All results below come from a machine-learned surrogate that estimates what the named method would give; none is a calculation or measurement. Some random noise has been added.

The binding energy (> 0 is attractive) for neutral pair from neutral constituents obtained with estimated hybrid DFT (HSE06) for the Vac_As-Se_As complex in CuAu-I ordered In0.5Ga0.5As (P-4m2, no. 115, ordered arrangement of the alloy atoms) is 0.67 eV.
In the estimated hybrid DFT (HSE06) description of the vacancy-W pair (V_Si–W_Si) in HfSiO₄ (hafnium silicate) (I4₁/amd), the binding energy (positive if they attract) (between neutral defects) is about 2.6 eV.
The table lists the estimated hybrid DFT (HSE06) association energy (neutral pair from neutral constituents, energy released on pairing) for Te on O's site next to interstitial Mo in hexagonal La2O3 (P-3m1) as 0.3 eV.
When the complex formed by a carbon substitutional on oxygen and a silicon substitutional on oxygen in rutile tin dioxide is treated with estimated hybrid DFT (HSE06), the binding energy (positive if they attract) (between neutral defects) is 2.1 eV.
